Surrogate-model predictions

compound	space group	case	functional	remark	result
α-Al2O3	-	P–C defect pair (P_O–C_i)	surrogate HSE06	-	association energy for neutral pair from neutral constituents (isolated defects minus complex) 2.7 eV
β-Ga2O3	-	P–Y defect pair (P_O–Y_Ga)	surrogate HSE06	-	association energy for P_O′ + Y_Ga^{×} ⇌ (P_O–Y_Ga)′ (isolated defects minus complex) -0.45 eV
CuAu-type InGaAs2	-	Mo–W defect pair (Mo_In–W_In), compositionally ordered alloy	ML-HSE06	-	association energy for Mo_In^{•} + W_In^{•} ⇌ (Mo_In–W_In)^{••} (isolated defects minus complex) -0.11 eV
4H-SiC	-	B–Mg defect pair (B_C–Mg_Si)	estimated HSE06	-	association energy for EF at the VBM (isolated defects minus complex) 1.53 eV
monoclinic ZrO2	-	Cu–Cl defect pair (Cu_Zr–Cl_i)	ML-estimated HSE06	-	association energy for neutral pair from neutral constituents (isolated defects minus complex) 3.02 eV
baddeleyite-type HfO2	-	Cu–Ni defect pair (Cu_i–Ni_i)	ML-estimated HSE06	shallow levels aren't counted	transition level ε(2−/3−) measured from the VBM 5.63 eV
cubic InP	F-43m	B–C defect pair (B_In–C_i)	surrogate HSE06	-	association energy for B_In^{×} + C_i′ ⇌ (B_In–C_i)′ (isolated defects minus complex) 0.91 eV
quartz (SiO2)	P3221	Sn–Cr defect pair (Sn_Si–Cr_i)	ML-HSE06	shallow levels aren't counted	transition level ε(2+/+) measured from the VBM 2.22 eV